Output of a DFT surrogate for known or invented materials.

compound  space group  method  n_∞
monoclinic Na2CaCeS4  P2/m, #10  ML-r2SCAN shifted to the HSE06 gap  2.26
LiTl2HgCl5  Immm  ML-r2SCAN+rVV10 shifted to the HSE06 gap  1.99
Rb2MgHf2Se6  C2/m  ML-r2SCAN+rVV10 shifted to the HSE06 gap  2.45
K8Y2Th6PaSe21  P1  ML-r2SCAN+rVV10 shifted to the HSE06 gap  2.19
monoclinic C5H5NO3SCa  P21/c, #14  ML-r2SCAN+rVV10 shifted to the HSE06 gap  1.78
monoclinic CrSbSe3  P2, #3  ML-r2SCAN+rVV10 shifted to the HSE06 gap  3.59
monoclinic (H3O)2HfF6  C2/c, #15  ML-r2SCAN+rVV10 shifted to the HSE06 gap  1.486
triclinic Fe3InTa4O16  P1, #1  ML-r2SCAN shifted to the HSE06 gap + spin-orbit coupling  2.22
monoclinic SrSb2Br10  Cc, #9  ML-r2SCAN+rVV10 shifted to the HSE06 gap  2.15
Ni2ScSbO6  R3  ML-r2SCAN+U shifted to the HSE06 gap  2.01
monoclinic V2TeO8  C2/m, #12  ML-r2SCAN shifted to the HSE06 gap  2.27
monoclinic Rb3U2O6(AsO4)  C2/c, #15  ML-r2SCAN shifted to the HSE06 gap + spin-orbit coupling  1.76
ZrMoAt6  P-31m  ML-r2SCAN+rVV10 shifted to the HSE06 gap  2.73
triclinic C11H8N2OTlS  P-1, #2  ML-r2SCAN+rVV10 shifted to the HSE06 gap  1.98
monoclinic Tl2CS3  C2/c, #15  ML-r2SCAN shifted to the HSE06 gap  2.72
monoclinic Ba2AlVO6  C2/m, #12  ML-r2SCAN shifted to the HSE06 gap  2.16
monoclinic AgCu(NH3)4(SCN)3  C2/m, #12  ML-r2SCAN+rVV10 shifted to the HSE06 gap  1.80
orthorhombic CaB4Te7  Pmn21, #31  ML-r2SCAN shifted to the HSE06 gap  2.97
MgPb2Mn3O8  P1  ML-r2SCAN+U shifted to the HSE06 gap  2.40
monoclinic Li4NiMn3(PO4)4  Pm, #6  ML-r2SCAN+U shifted to the HSE06 gap  1.68
BaAs2  P21/c  ML-r2SCAN+rVV10 shifted to the HSE06 gap  3.29
RuAsSe  P21  ML-r2SCAN shifted to the HSE06 gap  4.02
hexagonal Tl3OCl  P63/mmc, #194  ML-r2SCAN+rVV10 shifted to the HSE06 gap  2.67
monoclinic C12H15Cl3NO5P  P21, #4  ML-r2SCAN+rVV10 shifted to the HSE06 gap  1.67